Estimated by a model fitted to DFT

ML-estimated DFT-HSE06 predicts that a nearest-neighbor Mg$_{\mathrm{Ti}}$–C$_{\mathrm{Ti}}$ pair in anatase (O$_{2}$Ti) has a binding energy (positive if they attract) (between neutral defects) of 1.06 eV.